Estimates for ideal, clean interfaces

Compound & Method & Remark & Interfacial work of separation [J/m^2] \\
\hline
body-centered cubic V(110) on rhombohedral CdCl₂(0001) & estimated r²SCAN+rVV10 & this method failed a lab check: work of separation & 1.82 \\